ML estimates for possibly hypothetical materials (not first-principles results):

Calculations on Al1 Sr1 Zn11 in C2/m, no. 12 with ML-DFT-r2SCAN yield an interband part of Im ε(ω) at a photon energy of 1.25 eV of 59.
With ML-DFT-r2SCAN, we obtain for Ga1 Ni4 Sb1 in Pmc2₁, no. 26 an interband part of Im ε(ω) at a photon energy of 1.25 eV of 36.
With ML-DFT-r2SCAN, we obtain for Ba2 Cu1 Ga7 in P4̄m2, no. 115 an interband part of Im ε(ω) at a photon energy of 1.25 eV of 21.
Calculations on Au4 La3 Sc2 in C2/m, no. 12 with ML-DFT-r2SCAN yield an interband part of Im ε(ω) at a photon energy of 1.25 eV of 33.
Calculations on Pd4 Ru1 in I4/m, no. 87 with ML-DFT-r2SCAN yield an interband part of Im ε(ω) at a photon energy of 1.25 eV of 61.
Calculations on SiGeRh4C2N4 in P1 with ML-DFT-r2SCAN yield an interband part of Im ε(ω) at a photon energy of 1.25 eV of 13.
With ML-DFT-r2SCAN, we obtain for Au5 Ca3 Ga10 Ta5 Zn2 in P4̄m2, no. 115 an interband part of Im ε(ω) at a photon energy of 1.25 eV of 27.
With ML-DFT-r2SCAN, we obtain for Co2GaAu in P4/mmm an interband part of Im ε(ω) at a photon energy of 1.25 eV of 31.
Calculations on Ag8 Hg4 Sr1 in I4/mmm, no. 139 with ML-DFT-r2SCAN yield an interband part of Im ε(ω) at a photon energy of 1.25 eV of 28.
Calculations on SmScSb in I4/mmm with ML-r²SCAN+rVV10 yield an interband part of Im ε(ω) at a photon energy of 1.25 eV of 15.
Calculations on Mo3 Pb1 Se8 V3 in Pbam, no. 55 with ML-DFT-r2SCAN yield an interband part of Im ε(ω) at a photon energy of 1.25 eV of 7.
With ML-r²SCAN+rVV10, we obtain for Fe1 Hf2 Te4 in C2/m, no. 12 an interband part of Im ε(ω) at a photon energy of 1.25 eV of 13.